ML-r2SCAN+rVV10 predicts that triclinic W2Ag2O7 (#2) has a predicted electronic band gap Eg with SOC included of 1.79 eV. ML-DFT-HSE06 gives orthorhombic Bi2GdF11 (#72) a predicted electronic band gap Eg with SOC included of 0.18 eV. ML-DFT-r2SCAN predicts that ZnNpO4 (Cmmm) has a predicted electronic band gap Eg with SOC included of 1.25 eV. ML-DFT-HSE06 predicts that tetragonal HfU2Na2O8F2 (#141) has a predicted electronic band gap Eg with SOC included of 3.66 eV.